* amorphous Ti39Al35La26: ML-DFT-r2SCAN (remark: a learned potential made the glass) formation energy -0.1 eV/atom
* CdSe₁₋ₓTeₓ (x = 0.6875)–InP₁₋ₓSbₓ (x = 0.375) heterointerface on GaSb(110): ML-HSE06 + SOC (remark: this method failed a lab check) electron barrier from the first layer into the second -0.4 eV
* Hf₄NO (P2/m, monoclinic): ML-DFT-r2SCAN shear modulus 112 GPa
* Mn₂V(101̄1) slab (P6₃/mmc, hexagonal): ML-DFT-r2SCAN work function 4.0 eV